Rough figures, taken from calculations and perturbed at random.

Note that the approximate DFT-HSE06 pair binding energy (neutral pair from neutral constituents, positive = bound) for the Sc_Ga-Si_Ga associate in hexagonal gallium(III) nitride is about -0.4 eV.
Note on the BaSb2O6(10-12)/Si(100) interface: interface separation energy with approximate r2SCAN+rVV10 is 2.7 J/m^2.
Modelling a crystalline HfTiN2 gate on a-Al2O3 (remark: a learned potential made the glass) with approximate DFT-r2SCAN, one finds that the unrelaxed Wad is 1.63 J/m^2.
We report the approximate DFT-HSE06 E_mig for 3D diffusion for diffusion of O-site N via O vacancies in rutile titania (charge state +1) (remark: The test that the top is a first-order saddle didn't settle) as 1.48 eV.
Using approximate DFT-r2SCAN, we find that the transition level (−1/−3) above Ev for the Mg_Ti-Na_Sr associate in antiferrodistortive STO (remark: sensitive to the host's soft mode; the perfect host can distort, which the reference lacks; the host may rearrange around Mg_Ti–Na_Sr(-1)) is -0.2 eV.
The approximate DFT-HSE06 prediction for the double acceptor level (−1/−2) above Ev of the Al_La-Va_O associate in hexagonal lanthana (P-3m1) is 4.63 eV.
According to approximate DFT-HSE06, the pair binding energy (neutral pair from neutral constituents, positive = bound) for the Sb_Si-Sn_Si associate in diamond cubic silicon (Fd-3m) equals about -0.20 eV.
In the case of Ta5Si3 on Si(111), with segregated P (remark: this method failed its lab check), the EF − Ev at the interface from approximate r2SCAN with HSE06 band edges is about 0.59 eV.
At the approximate DFT-r2SCAN level, the transition level (+3/+1) above Ev for the F_C defect in 4H-silicon carbide is 0.49 eV.
Applied to rhenium in ruthenium at 800 K, approximate DFT-r2SCAN gives the grain-boundary segregation free energy ΔG_seg as about 0.20 eV.
Note on Ti hopping between interstitial positions in 4H-silicon carbide (charge state +2, unpaired electrons: 2): upper bound to the energy barrier for migration in three dimensions with approximate DFT-r2SCAN is 3.65 eV.
Density functional theory with approximate r2SCAN (VASP, on a learned potential's structure, cutoff ev: 450, mesh ang: 32, semicore: True) puts the E_seg per defect for a (11-21) grain boundary in ruthenium doped interstitially with sulfur at position 1 at -0.96 eV.
For monolayer ZrSe2 on Ag(111), we find the approximate r2SCAN+rVV10 work per unit area to rigidly separate the interface to be about 0.6 J/m^2.
The value we adopt for the approximate DFT-r2SCAN metastable transition level (+4/+3) above Ev of the Mg_Zr-N_O associate in monoclinic zirconium dioxide is about -0.05 eV.
Next is diffusion of Ru-site Re via Ru vacancies in hcp ruthenium metal, where approximate DFT-r2SCAN puts the Ea for diffusion at about 4.95 eV.
The valence band discontinuity ΔEv (positive if higher in PtSSe) obtained with approximate r2SCAN+rVV10 with HSE06 band edges for a vertical W0.5Mo0.5Se2/PtSSe heterostructure of monolayers (remark: this method failed a lab check: barrier for holes) is -0.66 eV.
With the approximate r2SCAN+rVV10 with HSE06 band edges functional, the valence band discontinuity ΔEv (positive if higher in HoAuSn) for CdZnTe2(100) [zincblende (110)] with a HoAuSn(100) overlayer (remark: 4f levels left out) works out to 0.45 eV.
